CaPbIn2Ge8N14 (P1) was studied in ML-r2SCAN, where its clamped-ion permittivity ε_∞ computed with the r2SCAN functional equals 5.88.